These calculated values have been blurred a little, so none is exact.

Property: association energy (positive means attraction) for N_O[0] + P_Si[+] -> (N_O–P_Si)[+]; system: the N_O–P_Si pair in hafnium orthosilicate (No. 141); approximate HSE06 value: about 0.44 eV.
When the C_O–Y_Hf pair in ferroelectric orthorhombic hafnium dioxide is treated with approximate r2SCAN, the association energy (positive means attraction) for C_O[2+] + Y_Hf[−] -> (C_O–Y_Hf)[+] is about 0.09 eV.
For the C_Al–H_i pair in corundum (aluminium oxide) (remark: C_Al–H_i(-2) has rearranged away from the named sites), approximate r2SCAN gives the association energy (positive means attraction) for C_Al[−] + H_i[−] -> (C_Al–H_i)[2−] as about 3.80 eV.
Property: association energy (positive means attraction) for Ga_Al[0] + S_N[+] -> (Ga_Al–S_N)[+]; system: the Ga_Al–S_N pair in wurtzite aluminium nitride; approximate r2SCAN value: 0.01 eV.
For the F_O–F_i pair in monoclinic zirconium oxide (remark: F_O–F_i can rearrange into a lower defect; F_i can rearrange into a lower defect), we find the approximate HSE06 association energy (positive means attraction) for F_O[+] + F_i[−] -> (F_O–F_i)[0] to be about 0.82 eV.
With approximate HSE06, the association energy (positive means attraction) for Ti_Hf[−] + H_i[−] -> (Ti_Hf–H_i)[2−] for the Ti_Hf–H_i pair in o-hafnium dioxide (No. 29) is about -0.09 eV.
Estimated association energy (positive means attraction) for Al_Si[−] + V_Si[3−] -> (Al_Si–V_Si)[4−] for Al on Si's site next to a vacancy of Si in 4H-SiC (P63mc) (remark: Al_Si–v_Si(-4) may not be converged; Al_Si–v_Si can rearrange into a lower defect; v_Si can rearrange into a lower defect) (approximate HSE06): about -1.06 eV.
Result for Al on Zn's site next to N on O's site in wurtzite ZnO (P63mc), approximate HSE06 level, association energy (positive means attraction) for Al_Zn[+] + N_O[0] -> (Al_Zn–N_O)[+]: -0.18 eV.
What does approximate HSE06 give for the association energy (positive means attraction) for N_O[−] + N_O[−] -> (N_O–N_O)[2−] of the N_O–N_O pair in α-aluminium oxide? about -0.7 eV.
Approximate r2SCAN association energy (positive means attraction) for Be_Ga[0] + Mg_Ga[0] -> (Be_Ga–Mg_Ga)[0] for the Be_Ga–Mg_Ga pair in beta-gallia: about 0.79 eV.
If approximate HSE06 is used for Nb on Mo's site next to a vacancy of S in 2H-MoS2 (P63/mmc), the resulting association energy (positive means attraction) for n-type limit, E_F = E_c is -0.50 eV.
Modelling the Si_Ga–V_Ga pair in zinc-blende gallium(III) arsenide (No. 216) (remark: v_Ga can rearrange into a lower defect) with approximate HSE06, one finds that the association energy (positive means attraction) for p-type limit, E_F = E_v is about 0.25 eV.
In this work, the association energy (positive means attraction) for C_Si[2−] + Cu_i[−] -> (C_Si–Cu_i)[3−] for the C_Si–Cu_i pair in alpha-quartz silicon dioxide (No. 154) (remark: C_Si–Cu_i(-3) can rearrange into a lower defect; the host may rearrange around C_Si–Cu_i(-3); some electrons of C_Si–Cu_i(-3) may be the host's own; C_Si–Cu_i(-3) may not be converged; C_Si–Cu_i can rearrange into a lower defect; some electrons of C_Si(-2) may be the host's own; the host may rearrange around C_Si(-2); the host may rearrange around Cu_i(-1)) at the approximate HSE06 level is 1.8 eV.
If you need the association energy (positive means attraction) for Ge_Si[0] + P_Si[+] -> (Ge_Si–P_Si)[+] for Ge on Si's site next to P on Si's site in α-quartz SiO2 (P3221), approximate PBE0 gives -0.16 eV.
Question: For the S_C–F_i pair in 4H-carborundum (No. 186), what is the association energy (positive means attraction) for S_C[+] + F_i[−] -> (S_C–F_i)[0] in approximate r2SCAN? Answer: about 0.79 eV.
For the Lu_Hf–Zr_Hf pair in baddeleyite-type hafnium dioxide, the approximate HSE06 association energy (positive means attraction) for Lu_Hf[0] + Zr_Hf[0] -> (Lu_Hf–Zr_Hf)[0] is -0.09 eV.
Question: For F on O's site next to N on O's site in alpha-quartz GeO2 (P3121) (remark: the host may rearrange around F_O–N_O(+3); F_O–N_O(+3) may not be converged; the host may rearrange around N_O(+2)), what is the association energy (positive means attraction) for Fermi level at the host's own trapped hole's level in approximate HSE06? Answer: -0.5 eV.
As for As on Si's site next to a vacancy of Si in α-quartz SiO2 (P3221) (remark: As_Si–v_Si(-5) can rearrange into a lower defect; the host may rearrange around As_Si–v_Si(-5); As_Si–v_Si(-5) may not be converged; v_Si(-4) may not be converged), the association energy (positive means attraction) for n-type limit, E_F = E_c with approximate HSE06 comes out at -0.79 eV.
